Formula & Symmetry & System & Functional & Remark & Result \\
\hline
Rb$_8$Al$_2$Tl$_{10}$ZnCr$_8$ & Pnma, no. 62 & - & ML-HSE06 & - & predicted energy band gap 0.1 eV \\
Ac$_3$Si$_6$N$_{11}$ (100) surface & P-42$_1$m, no. 113 & from the bulk band edges & ML-HSE06 & - & E$_{vac}$ − E$_{VBM}$ 5.3 eV \\
GaAs/In0.875Al0.125As on GaAs(001) & - & - & ML-HSE06 with spin–orbit coupling & this method failed a lab check & CBO (In$_{0.875}$Al$_{0.125}$As relative to GaAs) -0.4 eV \\
Zn$_4$Si$_2$AgPd$_6$Rh$_3$ & Pm, no. 6 & - & ML-r2SCAN & - & shear modulus G 55 GPa \\
Ti$_3$W$_3$C$_2$N$_4$ & P6$_3$/mmc, no. 194 & - & ML-r2SCAN & - & predicted energy band gap 0.0 eV \\
CuCrSO6 & P42nm & neutral Cr vacancy, Cr-rich & ML-r2SCAN+U & - & formation enthalpy 9.2 eV \\
InAs0.625P0.375/Al0.5Ga0.5Sb on InAs(001) & - & - & ML-HSE06 with spin–orbit coupling & this method failed a lab check & CBO (Al$_{0.5}$Ga$_{0.5}$Sb relative to InAs$_{0.625}$P$_{0.375}$) 1.1 eV \\
HfInSi & P-3m1 & - & ML-r2SCAN+rVV10 & - & bulk modulus B$_0$ 86 GPa \\
Ni$_6$IrMn & P4/mmm, no. 123 & - & ML-r2SCAN & - & E$_{form}$ -0.1 eV atom⁻¹ \\
CsRu$_2$B$_2$ (101) surface & I4/mmm, no. 139 & - & ML-r2SCAN+rVV10 & - & work function 2.8 eV \\
Dy$_2$O$_3$ & Ia-3, no. 206 & W replacing Dy & ML-HSE06 & further charges may be stable; 4f levels left out & E(+/0) - E$_{VBM}$ 4.1 eV \\
Zn$_5$Ga$_5$Sb$_5$Se$_3$O$_2$ (011) surface & P-1, no. 2 & - & ML-r2SCAN+rVV10 & - & E$_{vac}$ − E$_{VBM}$ 5.1 eV \\
NbAu$_2$(10-10)/PbS(111) contact & - & - & ML-r2SCAN+rVV10 with HSE06 band edges & this method failed a lab check & n-SBH -0.4 eV \\
BaTiTeO$_6$ & P312, no. 149 & temp. 300 K & ML-r2SCAN & - & monoisotopic lattice thermal conductivity 5 W/m·K \\
BaLiLaLuBr$_6$Cl$_3$ & P-1, no. 2 & - & ML-HSE06 & - & predicted energy band gap 5.3 eV \\
a-Si$_8$As$_{16}$P$_{11}$Te$_{65}$ (at.%) & - & - & ML-r2SCAN+rVV10 & a learned potential made the glass & energy of formation ΔE$_f$ 0.1 eV atom⁻¹ \\
TaC(100) contact to SnSe$_2$ monolayer & - & - & ML-r2SCAN+rVV10 & - & unrelaxed W$_{sep}$ 1.2 J/m2 \\
Cu8TeS5 & C2/m & - & ML-r2SCAN & - & predicted energy band gap 0.0 eV \\
monolayer phosphorene on RuAl(110) & - & - & ML-r2SCAN+rVV10 & - & unrelaxed W$_{sep}$ 3.8 J/m2 \\
Zr$_2$Mn$_2$Ir$_3$ & C2/m, no. 12 & - & ML-r2SCAN & - & predicted energy band gap 0.0 eV \\
Ge$_2$Ni$_3$Cu & C2/m, no. 12 & - & ML-r2SCAN & - & plasma energy 4.5 eV \\
YSn$_2$MgRh$_4$ & R-3m, no. 166 & - & ML-r2SCAN & - & plasma energy 4.0 eV \\
Nb & Im-3m & dilute Ba solute & ML-r2SCAN & - & solution energy relative to the elemental solute 4.0 eV \\
Rh & I41/amd & dilute Mn solute & ML-r2SCAN & - & solution energy relative to the elemental solute -0.8 eV \\